LaSiOxNy glass (La:Si = 51:49, O:N = 95:5) / an ML model of a learned potential / density ρ: 4.67 g/cm³
amorphous Si56Y25Ta19 oxynitride with 21% N / an ML model of a learned potential / density ρ: 4.38 g/cm³
Si₀.₅₄Ta₀.₂₈La₀.₁₈O₂.₀₅ glass / an ML model of a learned potential / density ρ: 4.48 g/cm³
amorphous As36Si5S59 / an ML model of a learned potential / density ρ: 2.79 g/cm³